At the ML-r²SCAN+rVV10 level, Al2Lu6N(110) surface (space group Fm-3m) shows a vacuum work function of 3.39 eV.
At the ML-DFT (r2SCAN) level, W3N20(101) surface (space group I41/amd) shows a vacuum work function of 4.78 eV.
At the ML-DFT (r2SCAN) level, MgGd2BC(110) surface (space group Pnma) shows a vacuum work function of 3.08 eV.
According to ML-DFT (PBEsol), the (118) surface of PdAuGa4 (space group I41/amd) has a vacuum work function of 4.46 eV.
According to ML-DFT (r2SCAN), Sc3Ge(111) surface (space group P42/n) has a vacuum work function of 3.30 eV.
According to ML-DFT (r2SCAN), ReTi2As(110) surface (space group P42/nbc) has a vacuum work function of 4.18 eV.
At the ML-DFT (r2SCAN) level, the (150) surface of Sc2Pd5Al3 (space group Cmc21) shows a vacuum work function of 4.06 eV.
At the ML-DFT (r2SCAN) level, GaCo3Fe2(10-10) surface (space group P-3m1) shows a vacuum work function of 4.43 eV.
At the ML-DFT (r2SCAN) level, the (10-11) surface of Hf2CO (space group P63/mmc) shows a vacuum work function of 3.35 eV.
At the ML-DFT (r2SCAN) level, Ta2LaLi2O7(001) surface (space group I4/mmm) shows a vacuum work function of 1.80 eV.
At the ML-DFT (r2SCAN) level, In6LaSr2Ge3(110) surface (space group Cmmm) shows a vacuum work function of 3.52 eV.
According to ML-DFT (r2SCAN), U3KP4(0001) surface (space group R-3m) has a vacuum work function of 1.46 eV.
According to ML-r²SCAN+rVV10, Ni2Mg(211) surface (space group Fd-3m) has a vacuum work function of 4.23 eV.
According to ML-DFT (r2SCAN), Hf4N3(21-30) surface (space group P63/mmc) has a vacuum work function of 3.24 eV.
According to ML-r²SCAN+rVV10, Zn2Mg6Sr(101) surface (space group P4/mmm) has a vacuum work function of 3.33 eV.
At the ML-DFT (r2SCAN) level, MoTi3(211) surface (space group Fm-3m) shows a vacuum work function of 3.68 eV.
At the ML-DFT (r2SCAN) level, TaSc2B6(11-22) surface (space group P63/mmc) shows a vacuum work function of 3.98 eV.
At the ML-r²SCAN+rVV10 level, the (201) surface of PrGe8Bi2P6Au3 (space group C2/m) shows a vacuum work function of 4.61 eV.
According to ML-DFT (r2SCAN), the (121) surface of PuCu2 (space group Imma) has a vacuum work function of 3.26 eV.
At the ML-DFT (PBEsol) level, Nb6SiRh(321) surface (space group Pm-3) shows a vacuum work function of 3.93 eV.
According to ML-r²SCAN+rVV10, the (001) surface of PuNi2Ga (space group Pmma) has a vacuum work function of 3.61 eV.
According to ML-r²SCAN+rVV10, In3Au7Pt8(101) surface (space group Cmmm) has a vacuum work function of 5.12 eV.
At the ML-DFT (r2SCAN) level, NbTi3N2(101) surface (space group Cmcm) shows a vacuum work function of 3.83 eV.
According to ML-vdW-DF3-opt2, Ti2Te(001) surface (space group P4/nmm) has a vacuum work function of 4.19 eV.